Calculated results with some random noise added

[approximate hybrid DFT (HSE06)] m-HfO₂, Liᵢ-Ti_Hf complex: transition level ε(+/2+) measured from the VBM = 0.35 eV
[approximate hybrid DFT (HSE06)] anatase TiO₂, N_O-Al_Ti complex (remark: Al_Ti–N_O(+6) may not be converged): transition level ε(4+/6+) measured from the VBM = 1.85 eV
[approximate hybrid DFT (HSE06)] wurtzite AlN, Hf_Al-Ge_Al complex: transition level ε(-/0) measured from the VBM = 4.38 eV
[approximate hybrid DFT (HSE06)] monoclinic ZrO₂, Fᵢ-Y_Zr complex (remark: Y_Zr–F_i(0) can rearrange into a lower defect; the host may rearrange around Y_Zr–F_i(0); Y_Zr–F_i can rearrange into a lower defect): transition level ε(2-/0) measured from the VBM = 2.04 eV
[approximate hybrid DFT (HSE06)] 4H-SiC (space group P63mc), Al on Si's site next to Al on Si's site: transition level ε(2-/-) measured from the VBM = 1.02 eV
[approximate hybrid DFT (HSE06)] BN (space group F-43m), Mg on B's site next to Mg on B's site: transition level ε(2-/-) measured from the VBM = 1.64 eV
[approximate hybrid DFT (HSE06)] MgO (space group Fm-3m), Li on Mg's site next to a vacancy of Mg: transition level ε(-/0) measured from the VBM = 1.41 eV
[approximate hybrid DFT (HSE06)] zinc-blende InP (space group F4̄3m), Mg_In-C_P complex (remark: the host may rearrange around C_P–Mg_In(+2)): transition level ε(-/2+) measured from the VBM = 0.06 eV
[approximate hybrid DFT (HSE06)] wurtzite ZnO (space group P6₃mc), S_O-Ag_Zn complex: transition level ε(0/3+) measured from the VBM = 0.96 eV
[approximate hybrid DFT (HSE06)] diamond-cubic Ge (space group Fd-3m), Ga on Ge's site next to N on Ge's site: transition level ε(-/0) measured from the VBM = 0.22 eV
[approximate hybrid DFT (HSE06)] wurtzite GaN, C_N-As_N complex: transition level ε(-/0) measured from the VBM = 1.61 eV
[approximate hybrid DFT (HSE06)] zinc-blende CdTe, Vac_Te-In_Cd complex: transition level ε(-/+) measured from the VBM = 1.1 eV